Estimates, from a fitted model

Columns: ML-estimated electronic dielectric constant; ML-estimated Debye temperature [K]
Y(BiO2)3 = 5.4 267
TbNd4CoO9 = 4.48 385
MgSnO3 = 3.40 565
MnBi0.1Sb1.9Te4 = 30.2 164
NaCrFeS3 = 7.5 317
Al0.99In0.01N = 4.22 936
Rb2Mn2PdF10 = 2.40 266
B2F9La = 1.91 330
Ge0.9Si0.1O2 = 2.94 415
Pt0.19Y0.81O1.9 = 4.40 446
Gd2Bi2Se3S3 = 13.1 197
O3Rb2Ti = 3.03 282
LiNbSiO5 = 3.68 566
Cd2Sn2As3P (C2) = 12.3 232
Ga2FeSn3S7 = 8.7 247
Ga8NiPb3S16 = 6.5 251
HCaV0.99Cr0.01O4 = 3.42 438
Mg0.06Pb0.94Se2 (I4/mcm, No. 140) = 14.4 166
BiZn2PO6 = 3.72 356
CuBi0.8Sb0.2Se2 = 15.6 187
GaSb0.03As0.97 = 11.2 341
Ba2YPO6 (Fm-3m) = 3.72 498
Pb1.83Mg0.26Nb1.74O6.39 = 5.7 304
K0.4Rb0.6MnF3 = 2.07 381